Neural-network predictions for known or invented materials:

At the ML-r2SCAN+rVV10 level, amorphous Si79H13C8 at 2.339 g/cm³ (remark: a learned potential made the glass) shows a formation energy of 0.2 eV/atom. At the ML-r²SCAN level, AgMgScF6 in P-31c (remark: without LO-TO splitting) shows a highest zone-center phonon frequency of 555 cm⁻¹. At the ML-r2SCAN+U level, Sr4PbPt4O11 in P-1 (at a temperature of 300 K) shows an isotopically pure lattice thermal conductivity of 3.0 W/(m K). According to ML-r2SCAN+D4, a neutral S vacancy in Ba2Sn3S8 in C2/m (S-rich chemical potentials) has a formation energy of 1.7 eV. At the ML-r²SCAN level, V5Ni6Sn6 in Cm shows a shear modulus of 61 GPa. At the ML-r²SCAN level, NaZn(SO4)Cl in C2/c shows an estimated band gap of 5.3 eV. According to ML-GGA-PBEsol, Ba2CaGa2 in R-3m has a bulk modulus of 20 GPa. At the ML-DD-RSH-CAM level, a P vacancy in CdP2 in P43212 (remark: further charges may be stable) shows a transition level above valence band (+1/0) of 1.0 eV. At the ML-r²SCAN level, BaNa7Y16 in Pbam shows a formation energy of 0.1 eV per atom. According to ML-r2SCAN+rVV10, Ni(001)/B-terminated ZrB2(0001) (remark: this method failed a lab check) has a work of separation of 5.6 J/m². At the ML-r2SCAN on a learned potential's paths level, B migration by the vacancy mechanism in TaB2 in P6/mmm (path: the easiest) shows a migration barrier of 1.4 eV. At the ML-HSE06 with spin–orbit coupling level, GaAs/AlAs0.6875P0.1875Sb0.125 on GaAs0.125P0.875(001) (remark: this method failed a lab check) shows a hole barrier from the first layer into the second of 0.4 eV.